Rough figures, taken from calculations and perturbed at random

Q: What does approximate hybrid DFT (HSE06) give for C on O's site next to interstitial H in alpha-Al2O3 (R-3c) (remark: the host may rearrange around C_O–H_i(-3))?
A: The binding energy Eb (EF at the CBM, positive means attraction) is -0.2 eV.

Task: estimate the approximate hybrid DFT (HSE06) result for Cu at an interstitial site adjacent to a C-on-O substitution (Cu_i–C_O) in monoclinic hafnium(IV) oxide (P2_1/c, monoclinic) (remark: a level of C_O–Cu_i may be missing).
Answer: binding energy Eb (neutral defects, positive means attraction) 3.74 eV

Task: estimate the approximate hybrid DFT (HSE06) result for a vacancy of Si next to interstitial H in 3C-SiC (F-43m) (remark: v_Si–H_i can rearrange into a lower defect; v_Si can rearrange into a lower defect).
Answer: binding energy Eb (neutral defects, positive means attraction) 4.76 eV